## a-Be<sub>0.9</sub>Mg<sub>0.1</sub>O<sub>0.86</sub>N<sub>0.1</sub> on a silicon substrate
ML-r2SCAN with hybrid band edges results
remark: a learned potential made the glass; this method failed a lab check
electron barrier: 2.53 eV